formula	space group	case	method	remark	acceptor ionization energy (0/1-) [eV]
samarium oxychloride	R-3m	chlorine-site vacancy (V_Cl)	ML-r²SCAN with HSE06 band edges	further charges may be stable; 4f levels left out	5.2